Estimates for ideal, clean interfaces

Fm-3m Co2FeAl(111) on P-3m1 TiSe2(0001) by estimated r²SCAN+rVV10 → work per unit area to separate the interface into two free surfaces 1.61 J m-2
orthorhombic Nb2C(011)/orthorhombic Sb2S3(100) stack by estimated r²SCAN+rVV10 (remark: this method failed a lab check: work of separation) → work per unit area to separate the interface into two free surfaces 2.3 J m-2
cubic BaSnO3(110)/tetragonal GeO2(110) stack by estimated r²SCAN+rVV10 → work per unit area to separate the interface into two free surfaces 1.04 J m-2
cubic YZn(100)/trigonal Co2AlSi2(01-11) stack by estimated r²SCAN+rVV10 → work per unit area to separate the interface into two free surfaces 2.97 J m-2
rhombohedral Ge4As2Te7(0001)/trigonal CaMg2As2(0001) stack by estimated r²SCAN+rVV10 → work per unit area to separate the interface into two free surfaces 0.61 J m-2
cubic ScPt3(110)/tetragonal ZrAl3(101) stack by estimated r²SCAN+rVV10 → work per unit area to separate the interface into two free surfaces 4.76 J m-2
monoclinic Pd7Se2(001)/orthorhombic NaMgF3(101) stack by estimated r²SCAN+rVV10 (remark: this method failed a lab check: work of separation) → work per unit area to separate the interface into two free surfaces 0.53 J m-2
hexagonal MoS2(0001)/monoclinic SrGa4O7(001) stack by estimated r²SCAN+rVV10 → work per unit area to separate the interface into two free surfaces 0.3 J m-2